Estimated by a model fitted to DFT

Crystal	Theory	Remark	W_sep [J/m²]
rhombohedral B₁₃C₂ (01-15) on top of tetragonal Pt₃Ge (211)	ML-r2SCAN+rVV10	-	3.5
tetragonal YB₄ (100) on top of trigonal CaMg₂N₂ (0001)	ML-r2SCAN+rVV10	this method failed a lab check: work of separation	1.2
rhombohedral Pt₃Te₄ (0001) on top of AlB2-type YSi₂ (11-20)	ML-r2SCAN+rVV10	-	0.8
Pmc21 AlInN2(100) [wurtzite (11-20)] on Pnma GdAlO3(001)	ML-r2SCAN+rVV10	-	2.4
Pm-3m BaMoO3(100) on P63/mmc Hf(10-11)	ML-r2SCAN+rVV10	-	3.7
Pnma BiCuS2(001) on Fm-3m KH(100)	ML-r2SCAN+rVV10	-	0.6
tetragonal Nb₃Si₂ (100) on top of fcc Cu (110)	ML-r2SCAN+rVV10	-	3.8
tetragonal Nb₅Si₃ (100) on top of TaN (10-10) [P-62m]	ML-r2SCAN+rVV10	-	4.2
B2 TiTc (100) on top of hcp Er (0001)	ML-r2SCAN+rVV10	-	4.1
B2 TiTc (111) on top of hexagonal Mg (0001)	ML-r2SCAN+rVV10	-	2.7
α-V₂C (010) on top of tetragonal MoO₂ (101)	ML-r2SCAN+rVV10	-	4.3
α-ThSiO₄ (110) on top of zircon-type YVO₄ (110)	ML-r2SCAN+rVV10	-	1.4
orthorhombic NiSi (001) on top of fcc Ni (100)	ML-r2SCAN+rVV10	-	4.2
Pnma PtGe(001) on C2/c SrAl4O7(100)	ML-r2SCAN+rVV10	this method failed a lab check: work of separation	0.7
L12 HfIr₃ (100) on top of AlB2-type YSi₂ (10-11)	ML-r2SCAN+rVV10	-	4.8
AlB2-type YSi₂ (11-20) on top of cubic ScAl₃ (100)	ML-r2SCAN+rVV10	-	1.7
F-43m SiGe(110) on I41/amd ScVO4(101)	ML-r2SCAN+rVV10	-	0.9
Pm-3m NbIr3(100) on Fm-3m Rh(110)	ML-r2SCAN+rVV10	-	5.4
I4/m Ti4O5(001) on Im-3m Ta(100)	ML-r2SCAN+rVV10	-	3
P-4m2 InGaP2(112) [zincblende (110)] on R3c BiFeO3(11-20)	ML-r2SCAN+rVV10	-	1.6
cubic TiN (100) on top of trigonal CaMg₂N₂ (0001)	ML-r2SCAN+rVV10	this method failed a lab check: work of separation	1.4
cubic AgBr (100) on top of fluorite ThO₂ (111)	ML-r2SCAN+rVV10	-	0.5
layered LiNbO₂ (0001) on top of orthorhombic RbO (011)	ML-r2SCAN+rVV10	-	1.1
tetragonal CuGaSe₂ (103) on top of zinc-blende BeTe (110)	ML-r2SCAN+rVV10	-	0.4